formula	space group	case	method	remark	formation energy (E_F = E_g/2) [eV]
CaGe2O5	Pbam	Sb on Ge's site, in the growth that favours it most	ML-r2SCAN with HSE06 band edges	further charges may be stable	-0.37